Machine-learning estimates, not calculations

When cubic SrMg(110) on cubic germanium telluride (110) is calculated with estimated r2SCAN+rVV10 (remark: this method failed a lab check: work of separation), the ideal work of separation is 1.34 J/m².
When monoclinic Pt3Si(10-1) on tetragonal zinc germanium phosphide (110) is calculated with estimated r2SCAN+rVV10 (remark: this method failed a lab check: work of separation), the ideal work of separation is 2.07 J/m².
When C15 MgCu2(110) on hexagonal Nb3S4(10-10) is calculated with estimated r2SCAN+rVV10, the ideal work of separation is 1.89 J/m².
We ran estimated r2SCAN+rVV10 on P63/mmc PtSn(10-10) on Fm-3m CeO2(111) (remark: this method failed a lab check: work of separation) and found that its ideal work of separation is 0.88 J/m².
When the calcium oxide (110) (rock salt type)/cerium(111) interface is calculated with estimated r2SCAN+rVV10 (remark: this method failed a lab check: a work of adhesion's change between two substrates), the ideal work of separation is 1.8 J/m².
When kagome CoSn(20-21) on cubic Cu3Au(110) is calculated with estimated r2SCAN+rVV10, the ideal work of separation is 2.36 J/m².
We ran estimated r2SCAN+rVV10 on WC-type molybdenum phosphide (0001) on trigonal gallium phosphate (0001) (remark: this method failed a lab check: work of separation) and found that its ideal work of separation is 2.68 J/m².
When tantalum nitride (11-20) (P-62m) on rhombohedral CuRhO2(01-12) is calculated with estimated r2SCAN+rVV10 (remark: this method failed a lab check: work of separation), the ideal work of separation is 2.45 J/m².